crystal; space group; method; Fermi velocity vF (rms) [×10⁵ m/s]
CaCo4Pt; F-43m; ML-DFT-r2SCAN; 3.09
monoclinic intermetallic TiNbCu; P21/m, monoclinic; ML-DFT-r2SCAN; 3.07
hexagonal Ca3Zr2Cr2Ga7Ir2; P63/mmc, hexagonal; ML-DFT-r2SCAN; 3.18
orthorhombic intermetallic La3Pt2Ga9; Immm, orthorhombic; ML-DFT-r2SCAN; 4.82
monoclinic Li2US3 (lithium uranium sulfide); C2/m, monoclinic; ML-DFT-r2SCAN; 1.19
orthorhombic intermetallic CaLa4Zn2; Cmmm, orthorhombic; ML-DFT-r2SCAN; 2.92
cubic Mg2Zr3Co2Si2PdRh2; F-43m, cubic; ML-DFT-r2SCAN; 2.95
orthorhombic intermetallic V4IrAl; Cmmm, orthorhombic; ML-DFT-r2SCAN; 2.89
monoclinic Mg3Hf4B2 (magnesium hafnium boride); P2/m, monoclinic; ML-DFT-r2SCAN; 3.94
ZrCr5FeO13; P4/nmm; ML-r2SCAN+U; 1.23
hexagonal intermetallic LaIr3Ga2; P6/mmm, hexagonal; ML-DFT-r2SCAN; 6.15
rhombohedral Ni3CoSe6 (nickel cobalt selenide); R3, rhombohedral; ML-DFT-r2SCAN; 2.83